- Co3Ni2BeGe3 [P3m1], neutral Co vacancy, Co-rich: ML-DFT (r2SCAN) formation energy -0.2 eV
- PmScSiO5 [C2/c]: ML-GW (G0W0@r²SCAN) (remark: 4f levels left out) estimated band gap 7.3 eV
- SrCaB4 [Pbam], (041) surface: ML-DFT (r2SCAN) work function 2.6 eV
- amorphous SiO2/HfO2 with an oxide layer of 50% Ce and 50% La: ML-DFT (r2SCAN) (remark: a learned potential made the glass; this method failed a lab check; the HfO2 is largely crystalline) threshold shift -0.54 V
- Ga2InSb3 [Pmn21], (120) surface: ML-RPBE adsorption energy of C by RPBE 4.4 eV
- La5In24 [I-43m]: ML-DFT (r2SCAN) estimated band gap 0.0 eV
- SbAlC2(103) surface [I-42d], from the bulk band edges: ML-hybrid DFT (HSE06) ionization energy 5.8 eV
- MgTe(10-10) surface [P6_3mc]: ML-DFT (PBEsol) ionization energy 6.0 eV
- AlTa7N12 [Pm], neutral V_{N} defect, μ_N at the N-rich limit: ML-DFT (r2SCAN) formation energy 2.1 eV
- a-Si0.74Y0.16Ca0.1O0.26N1.04: ML-r²SCAN+rVV10 (remark: a learned potential made the glass) density 3.4 g/cm³
- NbS2 contact to ZrS2 monolayer: ML-r²SCAN+rVV10 with HSE06 band edges (remark: this method failed a lab check) electron barrier 1.1 eV
- Zr2SiS2 [P4/nmm]: ML-DFT (r2SCAN) formation energy -1.5 eV/atom
- Sb [R-3m], Ti in dilute solid solution: ML-r²SCAN+rVV10 heat of solution from its element 0.7 eV
- K2HfS3 [Cmce]: ML-DFT (r2SCAN) estimated band gap 2.3 eV
- a-(Al2O3)0.305(Ga2O3)0.271(MgO)0.305(La2O3)0.119: ML-DFT (r2SCAN) (remark: a learned potential made the glass) estimated gap with tail states 3.7 eV
- SrTiO3/K0.5Na0.5TaO3 on Y0.5Bi0.5Al0.5Lu0.5O3(001): an ML model of a dielectric-dependent hybrid with spin–orbit coupling (remark: this method failed a lab check) electron barrier from the first layer into the second 0.1 eV